tetragonal ordered Sn0.25Ge0.5Si0.25 in I-42d, hydrogen in an interstitial position | an ML model of the study of a defect (r²SCAN, against HSE06's band edges) (remark: further charges may be stable) | defect formation energy for a midgap Fermi level, minimized over the allowed atomic chemical potentials 1.88 eV
SnAsO3F in P21/c, interstitial H, in the growth that favours it most | ML-r²SCAN+rVV10 with HSE06 band edges (remark: further charges may be stable) | formation energy ΔEf with the Fermi level at the center of the bandgap 1.18 eV
CuScS2 in P3m1, Ni on Cu's site, in the growth that favours it most | ML-r²SCAN with HSE06 band edges (remark: further charges may be stable) | formation energy ΔEf with the Fermi level at the center of the bandgap 0.47 eV
rhombohedral TmRbO2 in R-3m, promethium replacing thulium, at the defect's most favorable μ limit | ML-r²SCAN with HSE06 band edges (remark: further charges may be stable) | formation energy ΔEf with the Fermi level at the center of the bandgap 0.05 eV
triclinic Sr2VPPd2O10 in P-1, strontium self-interstitial, at the defect's most favorable μ limit | ML-r²SCAN with HSE06 band edges (remark: further charges may be stable) | formation energy ΔEf with the Fermi level at the center of the bandgap 3.62 eV
tetragonal ordered AlSb0.5As0.5 in P-4m2, germanium replacing arsenic | an ML model of the study of a defect (r²SCAN+rVV10, against HSE06's band edges) (remark: further charges may be stable) | defect formation energy for a midgap Fermi level, minimized over the allowed atomic chemical potentials 0.24 eV
rhombohedral ordered Sn0.125Ge0.875Te in R3m, rubidium replacing germanium | an ML model of the study of a defect (r²SCAN+rVV10, against HSE06's band edges) (remark: further charges may be stable) | defect formation energy for a midgap Fermi level, minimized over the allowed atomic chemical potentials 0.79 eV
hexagonal AgBaP in P63/mmc, silver self-interstitial, at the defect's most favorable μ limit | ML-r²SCAN with HSE06 band edges (remark: further charges may be stable) | formation energy ΔEf with the Fermi level at the center of the bandgap 2.29 eV
monoclinic Sc2Li2TeO3 in C2, antisite lithium on the scandium sublattice, at the defect's most favorable μ limit | ML-r²SCAN with HSE06 band edges (remark: further charges may be stable) | formation energy ΔEf with the Fermi level at the center of the bandgap 0.42 eV
monoclinic YSO (Y2SiO5) in C2/c, arsenic replacing silicon, at the defect's most favorable μ limit | ML-r²SCAN with HSE06 band edges (remark: further charges may be stable) | formation energy ΔEf with the Fermi level at the center of the bandgap 0.70 eV
triclinic C18H17NO3S in P-1, sulfur self-interstitial, at the defect's most favorable μ limit | ML-r²SCAN with HSE06 band edges (remark: further charges may be stable) | formation energy ΔEf with the Fermi level at the center of the bandgap 0.89 eV
RbI3 in Pnma, interstitial H, in the growth that favours it most | ML-r²SCAN+rVV10 with HSE06 band edges (remark: further charges may be stable) | formation energy ΔEf with the Fermi level at the center of the bandgap 1.43 eV
monoclinic TiCs2Te3 in C2/m, tellurium vacancy, at the defect's most favorable μ limit | ML-r²SCAN+rVV10 with HSE06 band edges (remark: further charges may be stable) | formation energy ΔEf with the Fermi level at the center of the bandgap 1.07 eV
La5AgSe8 in I-4, N on Se's site, in the growth that favours it most | ML-r²SCAN+rVV10 with HSE06 band edges (remark: further charges may be stable) | formation energy ΔEf with the Fermi level at the center of the bandgap 2.74 eV
Sn2GeSi in I-42d, interstitial F | an ML model of the study of a defect (r²SCAN, against HSE06's band edges) (remark: further charges may be stable) | defect formation energy for a midgap Fermi level, minimized over the allowed atomic chemical potentials 1.51 eV
kesterite silver zinc tin sulfide, silver vacancy, at the defect's most favorable μ limit | ML-r²SCAN with HSE06 band edges (remark: further charges may be stable) | formation energy ΔEf with the Fermi level at the center of the bandgap 0.49 eV